Estimates for ideal, clean interfaces

1. Pnma TiSi(001) deposited on P6<sub>3</sub>/mmc Lu(10-11): ML-estimated r²SCAN+rVV10 work of separation 3.19 J/m²
2. MoO<sub>2</sub>(100) with an Al(001) overlayer: ML-estimated r²SCAN+rVV10 (remark: this method has passed no lab check, and failed one on pairs that react) work of separation 2.2 J/m²
3. Pm-3m Ti3AlC(110) on R-3m SrZrN2(10-14): ML-estimated r²SCAN+rVV10 (remark: this method failed a lab check: work of separation) work of separation 2.24 J/m²
4. C2/m TaTe<sub>2</sub>(20-1) deposited on Pm-3m LaSn<sub>3</sub>(100): ML-estimated r²SCAN+rVV10 work of separation 1.09 J/m²
5. Pnma LaInO3(100) on P-4m2 Ga2AsP(112) [zincblende (110)]: ML-estimated r²SCAN+rVV10 work of separation 1.38 J/m²
6. P21/m Pt6Si5(001) on Cmcm YGe3(001): ML-estimated r²SCAN+rVV10 work of separation 2.48 J/m²
7. Na<sub>2</sub>O(111) with a CuPd(110) overlayer: ML-estimated r²SCAN+rVV10 (remark: this method failed a lab check: a work of adhesion's change between two substrates) work of separation 0.7 J/m²
8. I4/mmm MoSi<sub>2</sub>(110) deposited on P6/mmm MgB<sub>2</sub>(0001): ML-estimated r²SCAN+rVV10 work of separation 4.2 J/m²
9. Pnma PtSi(011) deposited on P4/mmm FePt(100): ML-estimated r²SCAN+rVV10 work of separation 3.44 J/m²
10. CoAl(110) on Y2Si2O7(111) (thortveitite structure): ML-estimated r²SCAN+rVV10 (remark: this method failed a lab check: a work of adhesion's change between two substrates) work of separation 0.99 J/m²
11. Pm-3m PrCd(110) on I41/amd Sn(100): ML-estimated r²SCAN+rVV10 work of separation 1.72 J/m²
12. Fd-3m MgAl<sub>2</sub>O<sub>4</sub>(110) deposited on F-43m AlAs(110): ML-estimated r²SCAN+rVV10 work of separation 1.61 J/m²